tetragonal ordered Sn₀.₂₅Ge₀.₂₅Si₀.₅ [I4̄2d]
functional: ML-r2SCAN
electron effective mass: 0.29 m₀

triclinic Sm₂Ag₂Bi₃Sb₃Te₁₀Se₃ [P1̄]
functional: ML-HSE06 with spin-orbit coupling where it matters
electron effective mass: 0.227 m₀